LaNiIr (Imma) by ML-r2SCAN => interband ε2 (2 eV) 24.4
NiRhCuZn (C2/c) by ML-r2SCAN => interband ε2 (2 eV) 21.4
Sc3Rh2Au2 (I4/mmm) by ML-r2SCAN => interband ε2 (2 eV) 11.7
MgZrPdIn (F-43m) by ML-r2SCAN => interband ε2 (2 eV) 12.5
Sr10Bi2Pd3Ru3N7 (P4/mmm) by ML-r2SCAN => interband ε2 (2 eV) 8.1
La5BaAu2 (Pbam) by ML-r2SCAN => interband ε2 (2 eV) 17.0
Sr2Pt6Sn (Fm-3m) by ML-r2SCAN => interband ε2 (2 eV) 22.1
Ca2Pd6As3 (P-62m) by ML-r2SCAN => interband ε2 (2 eV) 19.6
CaBi2B2As (F-43m) by ML-r2SCAN => interband ε2 (2 eV) 10.3
Zr3GeC2 (P63/mmc) by ML-r2SCAN => interband ε2 (2 eV) 20.8
NiRhZn6 (Fmmm) by ML-r2SCAN => interband ε2 (2 eV) 14.1
Mg4MnMoIr2 (Fm-3m) by ML-r2SCAN => interband ε2 (2 eV) 27.0
LaRhCuAl (F-43m) by ML-r2SCAN => interband ε2 (2 eV) 14.2
MgInMo4 (I4/mmm) by ML-r2SCAN => interband ε2 (2 eV) 29.4
SrAg6Si2 (P4/mmm) by ML-r2SCAN => interband ε2 (2 eV) 13.5
Ti3V3Sb2 (Pmm2) by ML-r2SCAN => interband ε2 (2 eV) 25.6